We used a machine-learned model to estimate what the named method would give for every value below; these are not calculations or measurements. Some random noise has been added.

For the impurity-modified work of separation for Ga-ended Ti2GaC (0001) (211 MAX type) covered first with 3.5 atoms/nm² of Mg and then with Ti (0001) (remark: not checked against measurements), the estimated r2SCAN meta-GGA value is 2.75 J m⁻².
When a film of NiAl (110) on Y-ended YB2 (0001) (aluminium diboride type) with S at a dose of 1.1e15 cm^-2 at the interface (remark: not checked against measurements) is treated with estimated r2SCAN meta-GGA, the relaxed interfacial work of separation is about 1.85 J m⁻².
For VB (101) (CrB type) covered first with 4.4 atoms/nm² of F and then with Al (111) (remark: not checked against measurements), the work of adhesion (energy per area to part the interface into relaxed surfaces, leaving the impurity where the energy is lower) expected from estimated r2SCAN meta-GGA is 2.4 J m⁻².
In the estimated r2SCAN+rVV10 description of a layer of In (101) on a substrate of VSi-ended V3Si (001) (A15 type) with B at an areal density of 2.8 nm^-2 sandwiched between them (remark: this method has passed no lab check, and failed one on pairs that react), the relaxed separation work is about 2.3 J m⁻².
